Task: estimate the ML-DFT (r2SCAN) result for TiNb2O7 (titanium niobate) in P1.
Answer: electron band mass 1.11 m₀

Q: What does ML-DFT (r2SCAN) give for LaGdPt2O4 in P-3m1?
A: The electron band mass is 0.63 m₀.

Task: estimate the ML-r2SCAN+rVV10 result for Sr8Cr2P3RhCl10 in R-3m.
Answer: electron band mass 2.04 m₀

Q: What does ML-DFT (r2SCAN) give for Ag2GePbS4 in Pmn2_1?
A: The electron band mass is 0.62 m₀.

Q: What does ML-DFT (r2SCAN) give for CdSr2F6 in P2_1/c?
A: The electron band mass is 0.63 m₀.

Task: estimate the ML-r2SCAN+rVV10 result for Ba4SnTe5 in I4.
Answer: electron band mass 0.39 m₀

Task: estimate the ML-r2SCAN+rVV10 result for Cs2KNaSe2 in Ibam.
Answer: electron band mass 0.30 m₀

Q: What does ML-r2SCAN+rVV10 give for PtSnS4 in C2/m?
A: The electron band mass is 0.72 m₀.

Task: estimate the ML-r2SCAN+rVV10 result for BiWO4F in P21/c.
Answer: electron band mass 1.84 m₀

Q: What does ML-DFT (r2SCAN) give for BaSr2F8 in Cm?
A: The electron band mass is 14.6 m₀.

Task: estimate the ML-DFT (r2SCAN) result for LaAlV2O8 in P-3m1.
Answer: electron band mass 4.0 m₀

Q: What does ML-r2SCAN+rVV10 give for CsBeP in C2/m?
A: The electron band mass is 0.74 m₀.

Q: What does ML-r2SCAN+rVV10 give for As17P17H24Br2N2O6 in Cc?
A: The electron band mass is 2.10 m₀.

Q: What does ML-r2SCAN+rVV10 give for C4H2N4S4 in C2/c?
A: The electron band mass is 3.7 m₀.

Task: estimate the ML-DFT (r2SCAN) result for Sr2Ti7O16 in R-3.
Answer: electron band mass 6.2 m₀

Task: estimate the ML-r2SCAN+U result for LuGa2SnO6 in P1.
Answer: electron band mass 1.06 m₀

Q: What does ML-DFT (r2SCAN) give for Ca3SnN3 in R-3?
A: The electron band mass is 0.86 m₀.

Task: estimate the ML-DFT (r2SCAN) result for KB3CN2 in Cmcm.
Answer: electron band mass 0.45 m₀

Q: What does ML-r2SCAN+rVV10 give for TaV2Ag9Se9S3 in P2_1/m?
A: The electron band mass is 5.7 m₀.

Q: What does ML-DFT (r2SCAN) give for LiSrAlSb2 in P3m1?
A: The electron band mass is 0.272 m₀.

Q: What does ML-r2SCAN+rVV10 give for La3NO3 in C2/m?
A: The electron band mass is 0.96 m₀.

Task: estimate the ML-DFT (r2SCAN) result for Ca2ZrO4 in Pbam.
Answer: electron band mass 0.97 m₀

Task: estimate the ML-r2SCAN+rVV10 result for Fr2NaInCl6 in Ama2.
Answer: electron band mass 0.60 m₀

Task: estimate the ML-DFT (r2SCAN) result for Sr3Ba4Sn4 in P3_1.
Answer: electron band mass 0.58 m₀